Surrogate-model predictions for materials that may not exist (not first-principles results):

Task: estimate the ML-r²SCAN result for Cu1 Pd9 Sn2 (P4/mmm).
Answer: ε2 at 0.5 eV excluding the intraband (Drude) term 95

Task: estimate the ML-r²SCAN result for Ag5 Au7 Pd6 Sn3 Y9 Zn6 (Amm2).
Answer: ε2 at 0.5 eV excluding the intraband (Drude) term 87

Task: estimate the ML-r²SCAN result for Co2 Ni1 Pt2 Sn1 V6 (P4/mmm).
Answer: ε2 at 0.5 eV excluding the intraband (Drude) term 80

Q: What does ML-r²SCAN give for Au5 Cu2 Pt1 (I4/mmm)?
A: The ε2 at 0.5 eV excluding the intraband (Drude) term is 55.